MgAl2Te4 in Pnma, Al-on-Mg antisite | ML-r²SCAN with HSE06 band edges (remark: further charges may be stable) | E(0/-) - E_VBM: 1.89 eV
InLa11Al12N24 in Pm | ML-DFT-r2SCAN | modulus of rigidity: 68 GPa
KBaScWO6 in P-1 | ML-DFT-r2SCAN | modulus of rigidity: 87 GPa
Os(0001) bonded to α-cristobalite-structured SiO2(111) | ML-r²SCAN+rVV10 with HSE06 band edges | electron Schottky barrier: 4.95 eV